Surrogate-model predictions for real and hypothetical materials (not first-principles results).

* MgCdSn₂As₄ (space group I-4), H interstitial: ML-hybrid DFT (HSE06) (remark: further charges may be stable) (+/0) CTL above the VBM 0.82 eV
* HgZn₂S₃ (space group Fdd2), Al replacing Zn: ML-r2SCAN with HSE06 band edges (remark: further charges may be stable) (+/0) CTL above the VBM 2.08 eV
* ErTiO3Br (space group C2/m), interstitial O: ML-r2SCAN with HSE06 band edges (remark: further charges may be stable; 4f levels left out) (+/0) CTL above the VBM 1.03 eV
* palmierite-type barium orthovanadate, La replacing Ba: ML-r2SCAN with HSE06 band edges (remark: further charges may be stable) (+/0) CTL above the VBM 4.33 eV
* Bi₁₄Mo₅O₃₆ (space group C2), H interstitial: ML-hybrid DFT (HSE06) (remark: further charges may be stable) (+/0) CTL above the VBM 2.78 eV
* AgCuGa₂O₄ (space group P-6m2), Mg replacing Cu: ML-hybrid DFT (HSE06) (remark: further charges may be stable) (+/0) CTL above the VBM 1.60 eV
* CsGe7P15 (space group R3m), P vacancy: ML-r2SCAN+rVV10 with HSE06 band edges (remark: further charges may be stable) (+/0) CTL above the VBM 0.45 eV
* Ba₂YSbO₆ (space group Fm-3m), Tc replacing Sb: ML-r2SCAN with HSE06 band edges (remark: further charges may be stable) (+/0) CTL above the VBM 2.45 eV